{"formula": "orthorhombic PdSZr3", "sg": "Cmcm", "xc": "ML-r²SCAN", "C12 [GPa]": 112}
{"formula": "tetragonal Ca15Co32MgO64", "sg": "I-4", "xc": "ML-PBEsol", "cell volume per atom [Å³ per atom]": 11.0}
{"formula": "triclinic CsF4NO3Te", "sg": "P-1", "xc": "ML-r²SCAN", "VB1–VB2 splitting [eV]": 0.006}
{"formula": "trigonal Br6Fr2Pu", "sg": "P-3m1", "xc": "ML-r²SCAN+rVV10 shifted to the HSE06 gap", "n(E ⊥ c) at 589 nm": 2.00}
{"formula": "GaPSb (Sb fraction 0.3125)/AlAsP (P fraction 0.25) interface (substrate: Ge(110))", "xc": "ML-HSE06 + spin-orbit coupling", "estimated energy gap of GaP0.6875Sb0.3125 [eV]": 1.43}
{"formula": "Sr2AlS4", "sg": "I4/mmm", "xc": "ML-r²SCAN", "C33 [GPa]": 112}
{"formula": "rhombohedral O8Ti3Zn2", "sg": "R-3m", "case": "at 300 K", "xc": "ML-r²SCAN", "lattice heat diffusivity [mm²/s]": 2.08}
{"formula": "CsZnAs2", "sg": "C2/m", "xc": "ML-r²SCAN", "F_vib(50 K) [meV per atom]": 21.2}
{"formula": "triclinic Ca6Mg5O30Sr4U5", "sg": "P-1", "xc": "ML-r²SCAN shifted to the HSE06 gap", "constringence": 32.4}
{"formula": "Pb(001) on NbC(110) (rock salt structure)", "xc": "ML-r²SCAN+rVV10", "remark": "this method failed a lab check", "work of adhesion (capped at twice the metal surface energy) [J m⁻²]": 0.91}
{"formula": "monoclinic Ag2Ni2Sr3", "sg": "C2/m", "xc": "ML-r²SCAN", "minimum unscreened plasma frequency [eV]": 2.48}
{"formula": "tetragonal Bi2Cs2PtZn", "sg": "P-4m2", "xc": "ML-r²SCAN+rVV10", "max. plasma freq. [eV]": 3.56}
{"formula": "orthorhombic Al4InSb5", "sg": "Imm2", "xc": "ML-r²SCAN + spin-orbit coupling", "r²SCAN bandgap including SOC [eV]": 1.11}
{"formula": "orthorhombic AlPt2Rh5", "sg": "Pbam", "xc": "ML-r²SCAN", "real relative permittivity (n² − k²) at 633 nm": -23.2}
{"formula": "monoclinic FKO4SZn", "sg": "C2/c", "xc": "ML-r²SCAN shifted to the HSE06 gap", "direct-transition absorption onset at α = 10 × 10⁴ cm⁻¹ [eV]": 8.52}
{"formula": "La8Sn5P3Ir2Se8", "sg": "P3m1", "xc": "ML-r²SCAN+rVV10", "reflectance at 550 nm [%]": 36.0}